# Neural-network predictions for materials that may not exist

Compound; Symmetry; Case; Functional; Remark; Result
LiCl(001) (rock salt structure) with a NiAl(110) overlayer; -; -; ML-r2SCAN+rVV10; this method failed a lab check; work of interfacial separation per unit area 0.2 J/m2
CuZn2InSe4; I-42m; vanadium substituting for Zn; ML-r2SCAN with HSE06 band edges; further charges may be stable; trap level Et − Ev (0/+1) 1.1 eV